Surrogate-model predictions

Mn_i in the +1 charge state in Sc2O3 (bixbyite) was studied in ML-HSE06, where its kinetic barrier to long-range diffusion equals 1.12 eV.

C at an O site beside B at a Be site in wurtzite BeO was studied in estimated HSE06, where its energy lowering upon pairing, B_Be(+1) + C_O(+2) → B_Be–C_O(+3) equals 0.18 eV.

Within ML-predicted HSE06, C on Si's site next to Ca on Si's site in silicon is found to have a binding energy in the neutral charge state of 1.28 eV.

A complex of Cl replacing an O atom and interstitial F in bixbyite In2O3 in Ia-3 was studied in surrogate HSE06, where its pair binding energy at total charge 0 equals 0.69 eV.

Within ML-estimated HSE06, Mo at a Ga site next to a F_i interstitial in zinc-blende GaP is found to have a binding energy (positive if they attract) (Mo_Ga(0) + F_i(-1) → Mo_Ga–F_i(-1)) of 0.36 eV.

Substitutional S on the As site as a nearest neighbour of one C atom in an interstitial position in zinc-blende GaAs was studied in ML-predicted HSE06, where its complex binding energy, S_As(+1) + C_i(0) → S_As–C_i(+1) equals 0.43 eV.

Beryllium replacing a silicon atom next to an extra, interstitial fluorine atom in α-quartz SiO2 in P3221 was studied in estimated HSE06, where its binding energy at E_F = the conduction band's bottom equals -1.7 eV.

Within ML-predicted HSE06, a complex of silicon substituting for carbon and a sodium interstitial in diamond is found to have a Fermi-level-dependent binding energy at mid-gap of -0.18 eV.